CoGa$_3$(111) grown on Sm(0001)
functional: ML-r2SCAN+rVV10
remark: this method failed a lab check
work of separation per unit area: 2.9 J/m²

PrBr$_3$(10-10) grown on YF$_3$(101)
functional: ML-r2SCAN+rVV10
remark: this method failed a lab check
work of separation per unit area: 0.4 J/m²